Properties predicted by machine learning for real and hypothetical materials (not simulated directly):

We ran ML-r2SCAN on the YMo/a-HfO2 interface (remark: a learned potential made the glass; this method failed a lab check) and found that its eWF is 3.29 eV. We ran ML-r2SCAN on a dilute Ge solute in Hf (space group P63/mmc) and found that its E_sol relative to the pure solute element is -0.63 eV. When the (0001) surface plane of Cu2Ga3 (space group P-3m1) is calculated with ML-r2SCAN, the electron work function is 4.47 eV. We ran ML-r2SCAN+U on Sr3Li2V2Co7TeO22 (space group P-1) (evaluated at temperature T = 300 K) and found that its lattice thermal conductivity κ_pure of isotopically pure material is 3.5 W/(m·K). We ran ML-HSE06 on non-crystalline Si0.73Ti0.27O2 (remark: a learned potential made the glass) and found that its predicted band gap (tail states included) is 4.92 eV. We ran ML-r2SCAN+rVV10 on non-crystalline HfScLaOxNy (Hf:Sc:La = 51:25:24, O:N = 60:40) (remark: a learned potential made the glass) and found that its ρ is 7.55 g/cm3. When germanium vacancy (V_Ge) diffusion in GeAs2Te4 (space group R-3m) (ion charge: 2, path: the easiest) is calculated with ML-r2SCAN+rVV10 on a learned potential's paths, the migration energy is 1.72 eV. We ran ML-r2SCAN+rVV10 on amorphous Sb53In47 oxide (remark: a learned potential made the glass) and found that its energy of formation from the elements is -1.67 eV/atom. When amorphous In61Zn17W13Sn9 oxide is calculated with ML-r2SCAN (remark: a learned potential made the glass), the DC dielectric constant is 16.7. When NaBaAsSe3 (space group P-3) is calculated with ML-HSEsol, the predicted band gap is 2.52 eV. When a CaGeN2(001) [I-42d]/FeRh(110) [Pm-3m] stack is calculated with ML-r2SCAN+rVV10 (remark: this method failed a lab check), the ideal work of separation is 2.85 J/m². We ran ML-r2SCAN on Sc7Cl12 (space group R-3) and found that its predicted band gap is 0.34 eV. When a zinc-on-niobium substitution in ScNbO4 (space group Pnc2) is calculated with ML-r2SCAN with HSE06 band edges (remark: further charges may be stable), the (0/+) donor level above the valence band is 0.92 eV. When the (01-14) surface plane of Mg6N3ClF2 (space group P-3m1) is calculated with ML-r2SCAN, the ionization potential (IP) is 4.11 eV. When Y6PdAu5 (space group P-62m) is calculated with ML-r2SCAN, the predicted band gap is 0.00 eV. When Nb3Sn(100) [Pm-3n] on top of SrTiO3(100) [Pm-3m] is calculated with ML-r2SCAN+rVV10 with HSE06 band edges (remark: this method failed a lab check), the n-type Schottky barrier height is 0.26 eV.